Output of a DFT surrogate for real and hypothetical materials

Within ML-r²SCAN, GaZnMg2N3 (space group No. 194) (at 300 kelvin) is found to have a monoisotopic lattice thermal conductivity of 28.8 W m⁻¹ K⁻¹. V2S3O12 (space group No. 15) (at 300 kelvin) was studied in ML-r2SCAN+U, where its monoisotopic lattice thermal conductivity equals 1.94 W m⁻¹ K⁻¹. YGd2Na3Br3Cl6 (space group No. 12) was studied in ML-r2SCAN+rVV10, where its average lattice thermal conductivity κ_L at 300 K without isotope scattering (Boltzmann transport equation, r2SCAN) equals 1.30 W m⁻¹ K⁻¹. Within ML-r²SCAN, PtZnTeSe6 (space group No. 163) (at 300 kelvin) is found to have a monoisotopic lattice thermal conductivity of 2.71 W m⁻¹ K⁻¹. Ga6Na10B4Te15Se5 (space group No. 4) was studied in ML-r2SCAN+rVV10, where its average lattice thermal conductivity κ_L at 300 K without isotope scattering (Boltzmann transport equation, r2SCAN) equals 0.37 W m⁻¹ K⁻¹. Within ML-r2SCAN+rVV10, InBa11Sb9 (space group No. 1) (at 300 kelvin) is found to have a monoisotopic lattice thermal conductivity of 0.77 W m⁻¹ K⁻¹. Tm2Sr2O5 (space group No. 46) (temperature: 300) was studied in ML-r²SCAN, where its average lattice thermal conductivity κ_L at 300 K without isotope scattering (Boltzmann transport equation, r2SCAN) equals 2.75 W m⁻¹ K⁻¹. Within ML-r2SCAN+rVV10, ZnMgSb4 (space group No. 14) is found to have an average lattice thermal conductivity κ_L at 300 K without isotope scattering (Boltzmann transport equation, r2SCAN) of 4.8 W m⁻¹ K⁻¹. Within ML-r²SCAN, Be2BAsSe2 (space group Cmc21) (temperature: 300) is found to have an average lattice thermal conductivity κ_L at 300 K without isotope scattering (Boltzmann transport equation, r2SCAN) of 90 W m⁻¹ K⁻¹. RuCu2SiTe4 (space group No. 121) (temperature: 300) was studied in ML-r2SCAN+rVV10, where its average lattice thermal conductivity κ_L at 300 K without isotope scattering (Boltzmann transport equation, r2SCAN) equals 10.0 W m⁻¹ K⁻¹. Within ML-r²SCAN, ZrCaTeO6 (space group No. 185) (at 300 kelvin) is found to have a monoisotopic lattice thermal conductivity of 6.0 W m⁻¹ K⁻¹. Within ML-r²SCAN, GaNaSi7As2 (space group No. 11) (temperature: 300) is found to have an average lattice thermal conductivity κ_L at 300 K without isotope scattering (Boltzmann transport equation, r2SCAN) of 6.2 W m⁻¹ K⁻¹.